Approximate values: calculated results with some random noise added.

For the free energy of grain boundary segregation of Bi in Al at 700 K, approximate r2SCAN meta-GGA yields -1.06 eV.
Note on Ni in Rh at 450 K: free energy of grain boundary segregation with approximate r2SCAN meta-GGA is -0.12 eV.
Modelling sodium in iridium at 700 K with approximate r2SCAN meta-GGA, one finds that the free energy of grain boundary segregation is -0.83 eV.
At the approximate r2SCAN meta-GGA level, the free energy of grain boundary segregation for oxygen in rhodium at 500 K is -1.14 eV.
For manganese in molybdenum at 800 K, approximate r2SCAN meta-GGA gives the free energy of grain boundary segregation as about -0.40 eV.
Here the free energy of grain boundary segregation for oxygen in titanium at 700 K is given by approximate r2SCAN meta-GGA as about -0.38 eV.
For molybdenum in copper at 750 K, the approximate r2SCAN meta-GGA free energy of grain boundary segregation is about -0.33 eV.
For reference, the approximate r2SCAN meta-GGA free energy of grain boundary segregation for platinum in ruthenium at 900 K is about -0.2 eV.
Approximate r2SCAN meta-GGA puts the free energy of grain boundary segregation for strontium in copper at 700 K at about -2.0 eV.
The approximate r2SCAN meta-GGA free energy of grain boundary segregation for vanadium in Ta at 900 K is -0.28 eV.
Turning to scandium in nickel at 850 K, the approximate r2SCAN meta-GGA free energy of grain boundary segregation amounts to -1.0 eV.
Method: approximate r2SCAN meta-GGA; property: free energy of grain boundary segregation; structure: strontium in copper at 700 K; value: -1.95 eV.
For Si in hcp Co at 850 K, the approximate r2SCAN meta-GGA free energy of grain boundary segregation is about -0.11 eV.
In this work, the free energy of grain boundary segregation for titanium in nickel at 900 K at the approximate r2SCAN meta-GGA level is -0.4 eV.
According to approximate r2SCAN meta-GGA, the free energy of grain boundary segregation for K in W at 700 K equals about -2.60 eV.
